Machine-learning estimates, not calculations

compound & theory & remark & work of separation W_sep [J m⁻²] \\
\hline
IrO₂(110)/PdS(001) & estimated r²SCAN+rVV10 & this method failed a lab check: work of separation & 1.29 \\
ZnSe₂(110)/cubic HfO₂(110) & estimated r²SCAN+rVV10 & - & 0.54 \\
Mo₂C(111)/Mo₃Te₄(011̄2) & estimated r²SCAN+rVV10 & - & 1.77 \\
P-3m1 Ta2C(01-11) on F-43m ZnS(100) & estimated r²SCAN+rVV10 & this method failed a lab check: work of separation & 2.23 \\
Ho(0001)/SrSe(100) & estimated r²SCAN+rVV10 & this method failed a lab check: work of separation & 0.92 \\
R-3 Ba2BiSbO6(10-11) on R-3 CaPtF6(01-12) & estimated r²SCAN+rVV10 & - & 0.67 \\
cubic CuI(110)/PtAs₂(110) & estimated r²SCAN+rVV10 & - & 1.07 \\
Pm-3n Nb3Au(111) on I4/mmm NbGa3(001) & estimated r²SCAN+rVV10 & - & 3.41 \\
Sr(001) on Mg-terminated MgB₂(0001) (aluminium diboride structure) & estimated r²SCAN+rVV10 & this method has passed no lab check, and failed one on pairs that react & 0.99 \\
Cmcm VB(010) on P63/mmc LiO(11-20) & estimated r²SCAN+rVV10 & this method failed a lab check: work of separation & 6.15 \\
NiS(112̄0)/SrPd₂(100) & estimated r²SCAN+rVV10 & - & 2.37 \\
Cr(110) on PdSi(011) (MnP structure) & estimated r²SCAN+rVV10 & this method has passed no lab check, and failed one on pairs that react & 3.28 \\
Cu(100)/TiSb₂(110) & estimated r²SCAN+rVV10 & - & 2.25 \\
BaSrTi₂O₆(110) [perovskite (100)]/monoclinic Al₂O₃(100) & estimated r²SCAN+rVV10 & - & 2.08 \\
Cmcm CaAg(010) on P63/mmc Ru(0001) & estimated r²SCAN+rVV10 & - & 2.51 \\
hexagonal YSi₂(101̄0)/CdP₂(100) & estimated r²SCAN+rVV10 & this method failed a lab check: work of separation & 0.75 \\
Ru(0001)/ScTe(101̄0) & estimated r²SCAN+rVV10 & - & 1.76 \\
Co₂AlSi₂(112̄0)/Sn(110) & estimated r²SCAN+rVV10 & - & 1.84 \\
monoclinic MoO₂(010)/Pt₃Ge(101) & estimated r²SCAN+rVV10 & - & 1.62 \\
Im-3m Fe(110) on Fm-3m Rb2Se(110) & estimated r²SCAN+rVV10 & this method failed a lab check: work of separation & 0.91 \\
Ag(111)/HfC(100) & estimated r²SCAN+rVV10 & - & 1.6 \\
P63/mmc Ti3Al(20-21) on P-3m1 TiS2(0001) & estimated r²SCAN+rVV10 & this method failed a lab check: work of separation & 2.73 \\
Ca(001) on LaAlO₃(101̄4) (rhombohedral perovskite structure) & estimated r²SCAN+rVV10 & this method failed a lab check: a work of adhesion's change between two substrates & 1.19 \\
ZrRu(110)/Ni₃Si(100) & estimated r²SCAN+rVV10 & - & 4.66 \\
SrRuO₃(010)/YGe(111) & estimated r²SCAN+rVV10 & - & 3.68 \\
Ir(111)/AlF₃(0001) & estimated r²SCAN+rVV10 & this method failed a lab check: work of separation & 0.47 \\
SrSn(111)/NbRh₃(110) & estimated r²SCAN+rVV10 & - & 2.97 \\
hexagonal NbN(101̄0)/ZrTe₃(101̄) & estimated r²SCAN+rVV10 & - & 0.51 \\
NiAl(110)/LaGaO₃(001) & estimated r²SCAN+rVV10 & this method failed a lab check: work of separation & 1.47 \\
CuAl(001)/NdTe(100) & estimated r²SCAN+rVV10 & - & 1.63 \\
Co₂Si(100)/Ta₅Si₃(110) & estimated r²SCAN+rVV10 & - & 5.44 \\
Ti₅Al₂C₃(0001)/HfW₂(111) & estimated r²SCAN+rVV10 & - & 5.63 \\